# Neural-network predictions for real and hypothetical materials (not simulated directly)

When the IrSn/cadmium telluride (110) contact is calculated with ML-r2SCAN meta-GGA, the interfacial energy is 0.8 J/m².
We ran ML-r2SCAN meta-GGA on the tungsten disilicide/germanium(111) contact and found that its interfacial energy is 1.8 J/m².
When the TaMoN/gallium nitride (10-10) contact is calculated with ML-r2SCAN meta-GGA, the interfacial energy is 0.2 J/m².
When RuZn3 on Si(001) is calculated with ML-r2SCAN meta-GGA, the interfacial energy is 0.7 J/m².
When the triiron silicide/zinc oxide (10-10) contact is calculated with ML-r2SCAN meta-GGA, the interfacial energy is 2.0 J/m².
We ran ML-r2SCAN meta-GGA on the TaNi2/zinc sulfide (110) contact and found that its interfacial energy is 1.2 J/m².
We ran ML-r2SCAN meta-GGA on VRh on AlN(10-10) and found that its interfacial energy is 2.1 J/m².
We ran ML-r2SCAN meta-GGA on the tantalum trialuminide/gallium nitride (10-10) contact and found that its interfacial energy is 0.9 J/m².